Estimated by a model fitted to DFT

| crystal | space group | case | functional | result |
|---|---|---|---|---|
| ordered Hf0.5Zr0.5O2 | Pc | O_{Hf}–Si_{Zr}, alloy with ordered site occupancy | ML-estimated hybrid DFT (HSE06) | binding energy (positive if they attract) (O_Hf(-1) + Si_Zr(0) → O_Hf–Si_Zr(-1)) 0.83 eV |
| theta-aluminum(III) oxide | - | N_{O}–Si_{O} | surrogate hybrid DFT (HSE06) | binding energy (positive if they attract) (N_O(0) + Si_O(+1) → N_O–Si_O(+1)) 3.22 eV |
| diamond cubic elemental silicon | - | defect pair of Fe at an interstitial site and vanadium at an interstitial site | estimated hybrid DFT (HSE06) | binding energy (positive if they attract) (Fe_i(+1) + vanadium_i(+1) → Fe_i–vanadium_i(+2)) 0.24 eV |
| monoclinic hafnium(IV) oxide | P21/c | I_{O}–La_{Hf} | ML-estimated hybrid DFT (HSE06) | binding energy (positive if they attract) (I_O(+3) + La_Hf(-1) → I_O–La_Hf(+2)) 1.32 eV |
| monoclinic gallium sesquioxide | - | N_{O}–C_{i} | ML-hybrid DFT (HSE06) | binding energy (positive if they attract) (between neutral defects) 2.13 eV |
| hafnium(IV) silicate | I41/amd | In_{Si}–Mn_{i} | surrogate hybrid DFT (HSE06) | binding energy (positive if they attract) (In_Si(-1) + Mn_i(0) → In_Si–Mn_i(-1)) 0.45 eV |
| indium gallium zinc oxide | P2/m | Si_{Zn}–Zr_{Ga}, alloy with ordered site occupancy | surrogate hybrid DFT (HSE06) | binding energy (positive if they attract) (Fermi level at mid-gap) -0.45 eV |
| rhombohedral lanthanum aluminium oxide | - | F_{O}–Be_{i} | surrogate hybrid DFT (HSE06) | binding energy (positive if they attract) (between neutral defects) 0.3 eV |
| m-zirconium(IV) oxide | - | Cl_{i}–F_{i} | surrogate hybrid DFT (HSE06) | binding energy (positive if they attract) (Cl_i(+1) + F_i(0) → Cl_i–F_i(+1)) 1.02 eV |
| c-diindium trioxide | - | C_{In}–F_{i} | ML-predicted hybrid DFT (HSE06) | binding energy (positive if they attract) (C_In(+1) + F_i(-1) → C_In–F_i(0)) 1.1 eV |
| 2H-tungsten(IV) selenide | - | V_{W}–Na_{i} | ML-hybrid DFT (HSE06) | binding energy (positive if they attract) (v_W(-2) + Na_i(+1) → v_W–Na_i(-1)) 1.16 eV |
| rock-salt magnesium monoxide | - | Fe_{Mg}–F_{i} | estimated hybrid DFT (HSE06) | binding energy (positive if they attract) (Fermi level at the valence band's top) -0.49 eV |
| disilicon dinitride oxide | Cmc21 | Cl_{O}–O_{Si} | surrogate hybrid DFT (HSE06) | binding energy (positive if they attract) (Cl_O(+1) + O_Si(-1) → Cl_O–O_Si(0)) 3.55 eV |
| α-quartz silicon(IV) oxide | P3221 | Al_{Si}–N_{i} | ML-predicted hybrid DFT (HSE06) | binding energy (positive if they attract) (Al_Si(0) + N_i(+2) → Al_Si–N_i(+2)) 1.95 eV |
| wurtzite AlN | P63mc | P on Al's site next to interstitial H | ML-hybrid DFT (HSE06) | binding energy (positive if they attract) (between neutral defects) 2.83 eV |
| B4 zinc monoxide | - | Ca_{Zn}–In_{Zn} | ML-predicted hybrid DFT (HSE06) | binding energy (positive if they attract) (Ca_Zn(0) + In_Zn(+1) → Ca_Zn–In_Zn(+1)) 0.01 eV |
| α-SnO | P4/nmm | In on Sn's site next to La on Sn's site | surrogate hybrid DFT (HSE06) | binding energy (positive if they attract) (In_Sn(-1) + La_Sn(-1) → In_Sn–La_Sn(-2)) -0.13 eV |
| 4H-carborundum | - | K_{C}–Mg_{Si} | surrogate hybrid DFT (HSE06) | binding energy (positive if they attract) (K_C(+2) + Mg_Si(-1) → K_C–Mg_Si(+1)) 3.62 eV |